Surrogate-model predictions

With surrogate HSE06, we obtain for a sulfur–nitrogen defect pair (S$_\text{O}$–N$_\text{O}$) in corundum (aluminium oxide) a binding energy E$_b$ for N$_\text{O}$[0] + S$_\text{O}$[0] -> (N$_\text{O}$-S$_\text{O}$)[0] (> 0 is attractive) of 0.42 eV.
With estimated HSE06, we obtain for Y migration by the vacancy mechanism in Sc2O3 (space group Ia-3) (bixbyite, on Sc's site, paired with a vacancy of Sc, charge -3) a migration barrier of 2.76 eV.